Estimated by a model fitted to DFT

{"formula": "AgCd₂GaS₄(100) covered by Pt(111)", "xc": "surrogate r2SCAN+rVV10", "remark": "this method failed a lab check: work of separation", "ideal work of separation (W_sep) [J/m^2]": 1.55}